Estimates for ideal, clean interfaces

1. Fm-3m CaS(100) on Ibam SiS2(010): estimated r²SCAN+rVV10 work of separation 0.3 J/m²
2. cubic GaSb(110)/NaCl-type NaI(110) junction: estimated r²SCAN+rVV10 work of separation 0.5 J/m²
3. P63/mmc Ti(10-10) on R-3m NiCl2(0001): estimated r²SCAN+rVV10 (remark: this method failed a lab check: work of separation) work of separation 0.5 J/m²
4. R-3m Ba3V2O8(01-12) on P-4m2 AlGaAs2(112) [zincblende (110)]: estimated r²SCAN+rVV10 work of separation 1.1 J/m²